Output of a DFT surrogate for known or invented materials (not first-principles results):

β-Ga2O3/β-(AlxGa1−x)2O3 (x = 0.625) heterojunction, coherently strained to (−201)-oriented β-Al1.25Ga0.75O3 / an ML model of a dielectric-dependent hybrid + SOC (remark: this method failed a lab check) / electron barrier from the first layer into the second: 1.1 eV